According to ML-r2SCAN+rVV10, P63/mmc Mg(0001) on P-43m Cu3TaS4(110) (remark: this method failed a lab check) has an ideal work of separation of 0.91 J m⁻².